Task: estimate the ML-r²SCAN result for Ho2Ga3Si (space group Pmm2) (remark: 4f levels left out).
Answer: predicted bandgap energy 0.00 eV

Task: estimate the ML-r²SCAN+rVV10 result for tetragonal K2FeGeS4 (space group I-42m).
Answer: predicted bandgap energy 1.00 eV